formula & space group & system & theory & result \\
\hline
HfRhGe & Pm & - & ML-r²SCAN & estimated band gap 0.0 eV \\
Ba2Al3Si3NiPt4 & P2/m & (001) surface & ML-BEEF-vdW, on RPBE's structures & adsorption energy of H by BEEF-vdW -0.1 eV \\
Ag$_2$Au$_9$Zn & P4/mmm & - & ML-r²SCAN & shear modulus 21 GPa \\
La$_6$TiO$_8$(AsO$_4$)$_2$ & C2 & - & ML-DD-RSH-CAM with spin-orbit coupling & estimated band gap 7.0 eV \\